Source of all values: a machine-learned model estimating the named method's output, not calculations or measurements. Some random noise has been added.

Within the ML-HSE06 approximation, the pairwise binding energy for an adsorbed Ni atom and the Au-on-W substitution on neighbouring sites in monolayer WSe2 (remark: all defects neutral) takes the value about 3.0 eV.
With the ML-HSE06 functional, the neutral binding energy (referenced to the two isolated neutral defects, positive if pairing is favoured) for an extra C atom between lattice sites immediately neighbouring Cl substituting for O in La2O3 works out to about 2.6 eV.
Evaluating the pair dissociation energy (energy needed to split the neutral pair into isolated neutral defects) for GaSb (F-43m) containing B substituting for Ga and the Ga monovacancy as nearest neighbours with ML-HSE06 gives 0.3 eV.
According to ML-HSE06, the defect-pair binding energy (all species neutral, positive for attraction) for the Y-on-Zr substitution as a nearest neighbour of an interstitial Al atom in ZrSiO4 equals 6.48 eV.
When a vacant Zn site in ZnTe after capturing H at an interstitial site is treated with ML-HSE06, the binding energy (energy released when two neutral defects form a neutral pair) is about 2.77 eV.
The ML-HSE06 functional places the pair stabilization energy (energy saved by combining two neutral defects into a neutral complex) for the nearest-neighbour configuration of one As atom in place of a host Se atom and an interstitial Ni atom in bulk 2H-WSe2 at about 1.83 eV.
Our ML-HSE06 estimate of the binding energy (drop in energy from two distant neutral defects to one neutral pair) for the defect formed when the Hf vacancy captures an extra Pd atom between lattice sites in HfO2 (P21/c) is about 7.96 eV.
According to ML-HSE06, the neutral binding energy (referenced to the two isolated neutral defects, positive if pairing is favoured) for substitutional Sr on the B site next to the Ru interstitial in BN (F-43m) equals 4.4 eV.
Entry for Pt at an interstitial site with substitutional Bi on the N site as its nearest neighbour in bulk hexagonal BN: ML-HSE06 neutral-pair binding energy = 2.1 eV.
Turning to La2O3 containing an extra Sc atom between lattice sites and Ta at an interstitial site as nearest neighbours, the ML-HSE06 binding energy (energy released when two neutral defects form a neutral pair) amounts to 0.2 eV.
With the ML-HSE06 functional, the binding energy (cost of moving the two defects far apart, all species neutral) for W at an interstitial site paired with one F atom in place of a host O atom at nearest-neighbour distance in monoclinic ZrO2 works out to -0.3 eV.
For the defect-pair binding energy (all species neutral, positive for attraction) for a vacancy on the O sublattice next to one Cl atom in place of a host O atom in In2O3 (Ia-3), the ML-HSE06 value is about -0.57 eV.
The short answer is that the ML-HSE06 pair binding energy (neutral charge states, negative if unbound) for a pair of adjacent defects in zinc-blende ZnSe comprising Ni occupying one Zn site and the Mo interstitial is 2.39 eV.
For a defect pair in zinc-blende CdTe with C at an interstitial site next to Bi at a site normally held by Cd, the ML-HSE06 neutral binding energy (referenced to the two isolated neutral defects, positive if pairing is favoured) is 1.6 eV.
If you need the defect-pair binding energy (all species neutral, positive for attraction) for substitutional Bi on the Zr site with an interstitial N atom as its nearest neighbour in Hf0.5Zr0.5O2 in hafnia's polar orthorhombic form, with Hf and Zr in alternate (001) planes, ML-HSE06 gives 3.7 eV.
The neutral-state binding energy for H at a site normally held by O next to the F_O substitutional defect in bixbyite Sc2O3, according to ML-HSE06, is 2.58 eV.
In ML-HSE06, the pair binding energy (energy of the isolated neutral defects minus that of the neutral pair) associated with the Ti_i defect paired with one O atom in place of a host Se atom at nearest-neighbour distance in zinc-blende ZnSe is 1.49 eV.
Applied to the 1NN complex of a single C interstitial with an interstitial C atom in ZrO2, ML-HSE06 gives the defect-pair binding energy (all species neutral, positive for attraction) as about 1.4 eV.
